ML estimates (not first-principles results)

| Crystal | Space group | Theory | Phonon free energy F$_{ph}$(100 K) [meV atom⁻¹] |
|---|---|---|---|
| Mn$_{2}$SnC$_{4}$ | R$\bar{3}$m | ML-r2SCAN+rVV10 | 79.9 |
| Mn2MoAs2O8F7 | P-1 | ML-r2SCAN+U | 65.5 |
| MnFeSi$_{2}$ | Amm2 | ML-r²SCAN | 50.3 |
| BiFeSc$_{2}$S$_{6}$ | R3 | ML-r2SCAN+U | 32.7 |
| Ni$_{4}$Al$_{3}$B$_{2}$ | P4/mmm | ML-r²SCAN | 55.0 |
| ZrSc$_{3}$Al$_{4}$Au$_{4}$ | Pnma | ML-r²SCAN | 28.5 |
| BiIrSe | P213 | ML-r²SCAN | 22.8 |
| Bi$_{2}$Se$_{2}$S | Pnnm | ML-r²SCAN | 12.4 |
| K$_{2}$NaP | R3m | ML-r2SCAN+rVV10 | 17.4 |
| In$_{2}$Cu$_{2}$TeP$_{4}$Se$_{14}$ | P$\bar{3}$1c | ML-r2SCAN+rVV10 | 24.1 |
| Cu$_{2}$TiGa | Fm$\bar{3}$m | ML-r²SCAN | 27.3 |
| MnBaF6 | R-3 | ML-r2SCAN+U | 50.5 |